At the ML-r2SCAN meta-GGA level, Ca2AgZn4Ga3 in #115 shows an estimated band gap of 0.00 eV.
According to ML-r2SCAN meta-GGA, a (010)-oriented surface of ScNb5N10 in #38 has a work function Φ of 4.23 eV.